ML-r2SCAN+rVV10 gives AgPb3Se4 (space group I4/mmm) an intraband plasma frequency of 3.29 eV.

ML-HSE gives Ag16Mg7CaGe8O32 (space group I-4) an estimated band gap of 1.79 eV.

ML-r²SCAN gives glassy Si22.2Ta10.9O57.6N9.4 (remark: a learned potential made the glass) an energy of formation per atom of -2.60 eV atom⁻¹.

ML-r²SCAN predicts that crystalline AlIr on amorphous ZrO2 (remark: a learned potential made the glass; this method failed a lab check) has an eWF of 4.09 eV.

ML-r²SCAN gives the (10-17) surface of V2W3Mo (space group R-3m) a workfunction of 4.13 eV.

ML-r2SCAN, quasi-harmonic to first order predicts that orthorhombic MgZrO3 (space group Pnna, no. 52) has an average linear CTE at 300 K (r2SCAN) of 8.1 ppm/K.

an ML model of the study of adsorption in HSE06 (starting from r2SCAN's structures) predicts that the (010) orthorhombic La2Rh3Ga5 surface (space group Ibam, no. 72) has a DFT-HSE06 adsorption energy of atomic hydrogen of -0.34 eV.

ML-r²SCAN gives Bi and Pr on each other's sites in PrBi7In8O24 (space group P1) (charge: 0) a ΔE for site exchange of a nearby atom pair of 0.07 eV.

ML-r²SCAN gives Mg2CdSb2 (space group Ibca) an estimated band gap of 0.80 eV.

ML-GW (G₀W₀@r2SCAN) gives triclinic ScTaO3S (space group P-1, no. 2) an estimated band gap of 3.82 eV.

ML-r2SCAN+rVV10 with HSE06 band edges gives hexagonal Pd2Si(10-10) on a tetragonal CuPN2(110) substrate (remark: this method failed a lab check) an n-type Schottky barrier of 2.17 eV.

ML-r²SCAN gives a neutral vacancy on the Ca sublattice in Aurivillius-phase Ca2Bi4Ti5O18 (Ca-rich chemical potentials) a formation energy of 9.33 eV.